A fitted model's guesses for known or invented materials.

| crystal | symmetry | theory | remark | result |
|---|---|---|---|---|
| In<sub>0.875</sub>Al<sub>0.125</sub>As<sub>0.6875</sub>P<sub>0.3125</sub>/Sn<sub>0.03125</sub>Ge<sub>0.96875</sub> interface grown on GaAs(110) | - | ML-HSE06+SOC | this method failed a lab check | conduction band offset (Ge<sub>0.96875</sub>Sn<sub>0.03125</sub> relative to In<sub>0.875</sub>Al<sub>0.125</sub>As<sub>0.6875</sub>P<sub>0.3125</sub>) 0.16 eV |
| Cu<sub>2</sub>CSe<sub>3</sub> | Amm2 | ML-r²SCAN | - | room-temperature resistivity 51 uOhm cm |